These calculated values have been blurred a little, so none is exact

- monoclinic HfO2, Ba-on-Hf substitution directly beside N on the O sublattice: approximate HSE06 position of the +2/-1 level above the VBM 1.64 eV
- 4H-SiC, single F interstitial with a single Sc atom replacing Si as its nearest neighbour: approximate HSE06 energy of the 0/-2 transition above the valence band top 1.45 eV
- α-Al2O3, N on O's site next to N on O's site: approximate HSE06 (remark: the host may rearrange around N_O–N_O(+3)) binding energy (positive if they attract) (N_O(+1) + N_O(+2) → N_O–N_O(+3)) 3.29 eV
- Hf0.5Zr0.5O2 in hafnia's polar orthorhombic form, with Hf and Zr in alternate (001) planes, C on O's site next to C on O's site: approximate HSE06 (remark: a level of C_O–C_O may be missing) ε(+4/+2) above the valence band maximum 2.57 eV
- 2H-MoS2 [P63/mmc], Ta occupying one Mo site as a nearest neighbour of Se occupying one S site: approximate HSE06 stabilization energy of the pair in Se_S(0) + Ta_Mo(-1) → Se_S–Ta_Mo(-1) -0.09 eV